Rough figures, taken from calculations and perturbed at random

Formula & Space group & System & Theory & Remark & Result \\
\hline
4H-silicon carbide & - & B-vacancy pair (B(Si)–Va(Si)) & approximate HSE06 hybrid DFT & B_Si–v_Si(+1) can rearrange into a lower defect; B_Si–v_Si(0) can rearrange into a lower defect; B_Si–v_Si can rearrange into a lower defect; at or just beyond a band edge in HSE06 & transition level above valence band (+1/0) -0.08 eV \\
zincblende gallium phosphide & - & O-S pair (O(P)–S(P)) & approximate HSE06 hybrid DFT & the host may rearrange around O_P–S_P(0) & transition level above valence band (+2/0) 0.86 eV \\
sapphire (alumina) & - & Hf-Hf pair (Hf(Al)–Hf(Al)) & approximate HSE06 hybrid DFT & - & transition level above valence band (0/-1) 7.15 eV \\
HfSiO4 (hafnium silicate) & I4_1/amd, #141 & B-vacancy pair (B(Si)–Va(O)) & approximate HSE06 hybrid DFT & B_Si–v_O(-4) has rearranged away from the named sites; some electrons of B_Si–v_O(-4) may be the host's own; B_Si–v_O(-4) may not be converged; B_Si–v_O(-5) has rearranged away from the named sites; some electrons of B_Si–v_O(-5) may be the host's own; B_Si–v_O(-5) may not be converged & transition level above valence band (-4/-5) 6.66 eV \\
monoclinic hafnium oxide & - & Ti-Zr pair (Ti(Hf)–Zr(Hf)) & approximate HSE06 hybrid DFT & - & transition level above valence band (0/-1) 4.07 eV \\
α-quartz SiO2 & P3221 & Sn on Si's site next to interstitial F & approximate HSE06 hybrid DFT & Sn_Si–F_i(+1) can rearrange into a lower defect; Sn_Si–F_i can rearrange into a lower defect; the host may rearrange around Sn_Si–F_i(+1) & transition level above valence band (+1/0) 0.5 eV \\
alpha-gallium nitride & - & S-vacancy pair (S(N)–Va(N)) & approximate HSE06 hybrid DFT & - & transition level above valence band (+1/0) 2.73 eV \\
HfZrO4 & Pc & C on O's site next to Ta on Hf's site, an ordered alloy & approximate HSE06 hybrid DFT & - & transition level above valence band (-1/-3) 5.11 eV \\
zincblende zinc selenide & - & Al-H pair (Al(Zn)–H(i)) & approximate HSE06 hybrid DFT & - & transition level above valence band (+2/0) 1.32 eV \\
β-Ga2O3 & C2/m & Li on Ga's site & approximate HSE06 hybrid DFT & - & transition level above valence band (+1/0) 1.6 eV \\
tungstenite (tungsten disulfide) & P6_3/mmc, #194 & vacant W site (Va(W)) & approximate HSE06 hybrid DFT & v_W(-3) may not be converged & transition level above valence band (-2/-3) 1.63 eV \\
anatase titanium dioxide & - & N-N pair (N(O)–N(O)) & approximate HSE06 hybrid DFT & N_O–N_O(+8) has rearranged away from the named sites; N_O–N_O(+8) may not be converged; N_O–N_O(+6) may not be converged; a level of N_O–N_O may be missing & transition level above valence band (+8/+6) 1.2 eV \\